Estimates for ideal, clean interfaces

| Formula | Method | Work of separation [J/m²] |
|---|---|---|
| Rh (111) grown on RhSi (110) | ML-predicted r2SCAN+rVV10 | 4.1 |
| NiS (112̄0) grown on LaCuO₃ (011̄2) | ML-predicted r2SCAN+rVV10 | 1.5 |
| Ba₃Nb₂O₈ (0001) grown on Ba₃As₂O₈ (0001) | ML-predicted r2SCAN+rVV10 | 1.5 |
| SmRh (110) grown on Pd₂₀Te₇ (112̄0) | ML-predicted r2SCAN+rVV10 | 2.7 |
| Pm-3m CsBr(110) on Pbam Ca2SnO4(010) | ML-predicted r2SCAN+rVV10 | 0.9 |
| WB (001) grown on Bi₂Ru₂O₇ (100) | ML-predicted r2SCAN+rVV10 | 2 |
| BaSnO₃ (100) grown on KTbS₂ (101̄4) | ML-predicted r2SCAN+rVV10 | 1.8 |
| ZnSb₂O₆ (100) grown on LaSF (001) | ML-predicted r2SCAN+rVV10 | 0.9 |